compound & space group & functional & imaginary part of the dielectric constant due to interband transitions at 3 eV \\
\hline
HfO2Mo8 & C2/m & ML-r²SCAN & 25 \\
Bi4Zn3CaSr2 & P-4m2 & ML-r2SCAN+rVV10 & 18 \\
GaAu14Mg & P4/mmm & ML-r²SCAN & 9 \\
V18TaY3B10Sb6 & P3m1 & ML-r²SCAN & 15 \\
V8H & P42/mnm & ML-r²SCAN & 24 \\
Ga4La3Ca2 & Cmce & ML-r²SCAN & 8 \\
CaAu4Li2Ru & R-3m & ML-r²SCAN & 10 \\
LaYPd4Sn2 & R-3m & ML-r²SCAN & 9 \\